compound, method, interface energy [J/m²]
VN on a Ge(110) substrate, ML-r²SCAN, 1.09
YCu2 on a BeTe(001) substrate, ML-r²SCAN, -0.60
Ni4B3 on a H-terminated diamond(110) substrate, ML-r²SCAN, 1.28
"Hf5Si3 on a Si(111) substrate, with segregated Ca", ML-r²SCAN, 0.74